Q: What does ML-r²SCAN+rVV10 with HSE06 band edges give for Pb(111) in contact with Sr-ended SrZrO3(101)?
A: The Ec − EF at the interface is 2.16 eV.

Task: estimate the ML-r2SCAN result for a dilute Mo solute in Ir in Fm-3m, no. 225.
Answer: heat of solution with respect to the pure elemental solute -1.18 eV